A fitted model's guesses (not first-principles results)

- Ce (001)/rutile-type TiO2 (110) interface: ML-r2SCAN+rVV10 with HSE06 band edges Schottky barrier to the conduction band 0.25 eV
- Au (111)/MgTiO3 (0001) interface: ML-r2SCAN+rVV10 with HSE06 band edges Schottky barrier to the conduction band 3.33 eV
- Co (0001)/SnO2 (100) interface: ML-r2SCAN+rVV10 with HSE06 band edges Schottky barrier to the conduction band -0.24 eV
- Tl(0001) on GaPO4(01−12) (berlinite structure): ML-r2SCAN+rVV10 with HSE06 band edges Schottky barrier to the conduction band 2.37 eV
- Au (111)/WO3 (−101) interface: ML-r2SCAN+rVV10 with HSE06 band edges Schottky barrier to the conduction band 0.15 eV
- Al(111) on SrO(110) (rock salt structure): ML-r2SCAN+rVV10 with HSE06 band edges Schottky barrier to the conduction band 0.76 eV
- Zn (0001)/Ta2O5 (110) interface: ML-r2SCAN+rVV10 with HSE06 band edges Schottky barrier to the conduction band 1.60 eV
- Co (0001)/ThO2 (111) interface: ML-r2SCAN+rVV10 with HSE06 band edges Schottky barrier to the conduction band 2.36 eV
- Cu(111) on LiCl(110) (rock salt structure): ML-r2SCAN+rVV10 with HSE06 band edges Schottky barrier to the conduction band 3.91 eV
- Sr (001)/Sb2O3 (100) interface: ML-r2SCAN+rVV10 with HSE06 band edges Schottky barrier to the conduction band 0.29 eV
- Pb (001)/LiYF4 (112) interface: ML-r2SCAN+rVV10 with HSE06 band edges Schottky barrier to the conduction band 3.77 eV
- Ir (001)/BeO (11−20) interface: ML-r2SCAN+rVV10 with HSE06 band edges Schottky barrier to the conduction band 5.68 eV